Estimates for ideal, clean interfaces

Task: estimate the ML-r2SCAN+rVV10 result for P3121 AlPO4(10-10) on Cmc21 Si2N2O(100).
Answer: interfacial work of separation 2.29 J/m²

Task: estimate the ML-r2SCAN+rVV10 result for Fm-3m Al(110) on I4/mmm TiH2(101).
Answer: interfacial work of separation 1.58 J/m²

Q: What does ML-r2SCAN+rVV10 give for P63/mmc Ti2AlC(0001) on P43212 Cu2S(100) (remark: this method failed a lab check: work of separation)?
A: The interfacial work of separation is 2.91 J/m².

Q: What does ML-r2SCAN+rVV10 give for ScS (100) [Fm3̄m] with a ZrB₂ (112̄0) [P6/mmm] overlayer?
A: The interfacial work of separation is 2.54 J/m².

Task: estimate the ML-r2SCAN+rVV10 result for P-3m1 ZrTe2(0001) on P6/mmm YSi2(10-11).
Answer: interfacial work of separation 0.49 J/m²

Q: What does ML-r2SCAN+rVV10 give for MgAu (110) [Pm3̄m] with a CuS₂ (110) [Pa3̄] overlayer?
A: The interfacial work of separation is 1.44 J/m².

Q: What does ML-r2SCAN+rVV10 give for Al (111) on MgF₂ (100) (remark: this method failed a lab check: a work of adhesion's change between two substrates)?
A: The interfacial work of separation is 0.25 J/m².

Task: estimate the ML-r2SCAN+rVV10 result for Sr₂TiO₄ (001) [I4/mmm] with a Fe (110) [Im3̄m] overlayer (remark: this method failed a lab check: work of separation).
Answer: interfacial work of separation 0.68 J/m²

Q: What does ML-r2SCAN+rVV10 give for TiIr₃ (110) [Pm3̄m] with a Pt₂Si₃ (0001) [P6₃/mmc] overlayer?
A: The interfacial work of separation is 5.05 J/m².

Q: What does ML-r2SCAN+rVV10 give for CdTe (110) [F4̄3m] with an Y₂Ge₂O₇ (001) [P4₃2₁2] overlayer?
A: The interfacial work of separation is 0.67 J/m².

Q: What does ML-r2SCAN+rVV10 give for Mg (0001) on Nb₂O₅ (111) (remark: this method failed a lab check: a work of adhesion's change between two substrates)?
A: The interfacial work of separation is 1.47 J/m².

Task: estimate the ML-r2SCAN+rVV10 result for B (011̄2) [R3̄m] with a PtTe₂ (0001) [P3̄m1] overlayer (remark: this method failed a lab check: work of separation).
Answer: interfacial work of separation 1.98 J/m²

Q: What does ML-r2SCAN+rVV10 give for CaSnO₃ (100) [Pnma] with a Cu₂GeSe₃ (010) [Cc] overlayer?
A: The interfacial work of separation is 1.23 J/m².

Q: What does ML-r2SCAN+rVV10 give for TiAl (110) [P4/mmm] with a TaRu (110) [P4/mmm] overlayer?
A: The interfacial work of separation is 3.99 J/m².

Q: What does ML-r2SCAN+rVV10 give for Te₂SO₇ (010) [Pmn2₁] with a CaBr₂ (110) [Pnnm] overlayer?
A: The interfacial work of separation is 0.24 J/m².

Q: What does ML-r2SCAN+rVV10 give for F-43m CdS(100) on F-43m AlAs(110)?
A: The interfacial work of separation is 1.24 J/m².

Q: What does ML-r2SCAN+rVV10 give for AgBr (100) [Fm3̄m] with an Y₃Ge₅ (011) [Fdd2] overlayer (remark: this method failed a lab check: work of separation)?
A: The interfacial work of separation is 1.11 J/m².

Q: What does ML-r2SCAN+rVV10 give for R-3m Y2C(0001) on Im-3m Mo(100)?
A: The interfacial work of separation is 2.89 J/m².

Q: What does ML-r2SCAN+rVV10 give for NbN (100) [Fm3̄m] with an ErMg (110) [Pm3̄m] overlayer?
A: The interfacial work of separation is 2.71 J/m².

Task: estimate the ML-r2SCAN+rVV10 result for CeO₂ (111) [Fm3̄m] with a Pt₃Si (111̄) [C2/m] overlayer (remark: this method failed a lab check: work of separation).
Answer: interfacial work of separation 1.62 J/m²

Task: estimate the ML-r2SCAN+rVV10 result for Cmcm Pd3Te2(110) on P4/mmm FePt(001).
Answer: interfacial work of separation 3.12 J/m²

Q: What does ML-r2SCAN+rVV10 give for CoF₂ (100) [P4₂/mnm] with a BP (110) [F4̄3m] overlayer?
A: The interfacial work of separation is 2.46 J/m².

Task: estimate the ML-r2SCAN+rVV10 result for Sr₂TiO₄ (001) [I4/mmm] with a LaAlO₃ (011̄2) [R3̄c] overlayer.
Answer: interfacial work of separation 1.13 J/m²

Q: What does ML-r2SCAN+rVV10 give for P-3m1 SrZn2As2(0001) on Cmc21 Rb2S3(100)?
A: The interfacial work of separation is 0.5 J/m².